Crystal; Symmetry; Case; Functional; Result
InCrBiO6; P4_2nm; calculated at 300 K; ML-r²SCAN+U; phononic part of the thermal conductivity 6.9 W m⁻¹ K⁻¹
ErRbS2; Pnma; -; ML-r²SCAN; ionic dielectric constant ε_ion 6.7